Output of a DFT surrogate for materials that may not exist (not calculations):

Calculations on Mo₆₅Ta₂₂Au₁₃ metallic glass with ML-r²SCAN (remark: a learned potential made the glass) yield a formation energy of 0.3 eV/atom.

Calculations on a-(ZnO)₀.₈₂₄(Ta₂O₅)₀.₀₉₄(Al₂O₃)₀.₀₅₃(In₂O₃)₀.₀₂₉ with ML-r2SCAN+rVV10 (remark: a learned potential made the glass) yield a formation energy of -2.1 eV/atom.

With ML-r2SCAN+rVV10, we obtain for a-Ag₄₃N₁₀H₄₇ (2.347 g/cc) (remark: a learned potential made the glass) a formation energy of 0.1 eV/atom.

With ML-r2SCAN+rVV10, we obtain for a-(Ta₂O₅)₀.₅₀₄(TiO₂)₀.₃₇₆(GeO₂)₀.₁₂ (remark: a learned potential made the glass) a formation energy of -3.0 eV/atom.

Calculations on amorphous Al41As35Zn24 oxide with ML-r2SCAN+rVV10 (remark: a learned potential made the glass) yield a formation energy of -2.3 eV/atom.

Calculations on a-(HfO₂)₀.₆₃₅(SiO₂)₀.₃₂₃(B₂O₃)₀.₀₄₂ with ML-r2SCAN+rVV10 (remark: a learned potential made the glass) yield a formation energy of -3.4 eV/atom.

With ML-r2SCAN+rVV10, we obtain for a-Ga₉Te₃₀Se₆₁ (remark: a learned potential made the glass) a formation energy of -0.1 eV/atom.

With ML-r2SCAN+rVV10, we obtain for amorphous Si65B25Mg10 oxynitride with 40% N (remark: a learned potential made the glass) a formation energy of -2.0 eV/atom.

Calculations on a-Na₁₃Sb₂₀Se₆₇ with ML-r2SCAN+rVV10 (remark: a learned potential made the glass) yield a formation energy of -0.2 eV/atom.

With ML-r2SCAN+rVV10, we obtain for a-(Ta₂O₅)₀.₅₀₄(TeO₂)₀.₄₉₆ (remark: a learned potential made the glass) a formation energy of -2.4 eV/atom.

With ML-r2SCAN+rVV10, we obtain for a-(GeO₂)₀.₉₁₃(Li₂O)₀.₀₈₇ (remark: a learned potential made the glass) a formation energy of -1.8 eV/atom.

With ML-r2SCAN+rVV10, we obtain for a-(B₂O₃)₀.₃₄₄(Al₂O₃)₀.₂₉₅(SiO₂)₀.₃₆₁ (remark: a learned potential made the glass) a formation energy of -2.8 eV/atom.

Calculations on amorphous Bi57Ta30Sn13 oxide with ML-r2SCAN+rVV10 (remark: a learned potential made the glass) yield a formation energy of -2.1 eV/atom.

With ML-r2SCAN+rVV10, we obtain for a-Al₅₇B₁₄O₅H₂₄ (1.870 g/cc) (remark: a learned potential made the glass) a formation energy of -0.2 eV/atom.

Calculations on a-(TiO₂)₀.₅₂₈(B₂O₃)₀.₂₅₈(HfO₂)₀.₂₁₄ with ML-r2SCAN+rVV10 (remark: a learned potential made the glass) yield a formation energy of -3.1 eV/atom.

With ML-r2SCAN+rVV10, we obtain for amorphous Ca36S24Te40 (remark: a learned potential made the glass) a formation energy of -1.1 eV/atom.

With ML-r2SCAN+rVV10, we obtain for a-Sn₁₅Ge₂₇Te₅₈ (remark: a learned potential made the glass) a formation energy of 0.0 eV/atom.

Calculations on Co₇₈Fe₁₁B₅P₆ metallic glass with ML-r²SCAN (remark: a learned potential made the glass) yield a formation energy of 0.0 eV/atom.

With ML-r2SCAN+rVV10, we obtain for amorphous Zn56Al44 oxide (remark: a learned potential made the glass) a formation energy of -2.4 eV/atom.

Calculations on a-(TiO₂)₀.₆₉₁(Bi₂O₃)₀.₂₃₅(ZrO₂)₀.₀₇₄ with ML-r2SCAN+rVV10 (remark: a learned potential made the glass) yield a formation energy of -2.7 eV/atom.

With ML-r2SCAN+rVV10, we obtain for a-(ZnO)₀.₇₆₉(In₂O₃)₀.₀₉₉(WO₃)₀.₁₃₂ (remark: a learned potential made the glass) a formation energy of -1.7 eV/atom.

With ML-r²SCAN, we obtain for Ni₅₄Mo₂₆P₂₀ metallic glass (remark: a learned potential made the glass) a formation energy of -0.2 eV/atom.

With ML-r2SCAN+rVV10, we obtain for amorphous Si95Fe5 oxynitride with 45% N (remark: a learned potential made the glass) a formation energy of -2.0 eV/atom.

With ML-r2SCAN+rVV10, we obtain for a-(ZrO₂)₀.₆₃(HfO₂)₀.₂₈₃(La₂O₃)₀.₀₈₇ (remark: a learned potential made the glass) a formation energy of -3.7 eV/atom.